Within ML-HSE06 hybrid DFT, Y₄CdSeS₂ (space group #10) is found to have an estimated bandgap energy of 0.00 eV.

Within ML-r2SCAN meta-GGA, Ra₂CdB₆O₁₂(011̄5) (space group #148) (from the bulk band edges) is found to have a VBM depth below vacuum of 6.57 eV.

Cd₂P₂O₇(010) (space group #12) (from the bulk band edges) was studied in ML-r2SCAN meta-GGA, where its VBM depth below vacuum equals 6.76 eV.

Within ML-r²SCAN+rVV10, Al2Cr3O12 (space group P-1) is found to have a shear modulus G of 33.7 GPa.

ScMgCu2 (space group P4/mmm) was studied in ML-r2SCAN meta-GGA, where its E_f equals -0.17 eV per atom.

Within ML-r2SCAN meta-GGA, the (001) surface plane of Sr₂NbMoO₆ (strontium niobium molybdenum oxide) (space group #14) is found to have a VBM depth below vacuum of 2.72 eV.

the RuAl(110)–ZnO(101̄0) interface was studied in ML-r²SCAN+rVV10 (remark: this method failed a lab check), where its ideal work of separation (W_sep) equals 1.92 J/m^2.

Within ML-r2SCAN meta-GGA, the (101̄) surface plane of Ni-Pt compound Ni₃Pt₄ (space group #71) is found to have a surface energy σ of 1.93 J/m^2.

AlLu on amorphous HfO2 was studied in ML-r2SCAN meta-GGA (remark: a learned potential made the glass), where its unrelaxed work of adhesion equals 3.29 J/m^2.

LiCaSnCl₅ (lithium calcium tin chloride) (space group #1) was studied in ML-r²SCAN+rVV10, where its mh* equals 1.83 m0.

the LaLuO₃/BaGe₀.₇₅Ti₀.₂₅O₃ interface grown on SrHf₀.₇₅Ti₀.₂₅O₃(001) was studied in an ML model of a dielectric-dependent hybrid + SOC (remark: this method failed a lab check), where its conduction-band offset (BaTi₀.₂₅Ge₀.₇₅O₃ minus LaLuO₃) equals -3.85 eV.

Within ML-HSE06 hybrid DFT, MgGa₄As₄S(112̄0) (space group #160) (from the bulk band edges) is found to have a VBM depth below vacuum of 5.28 eV.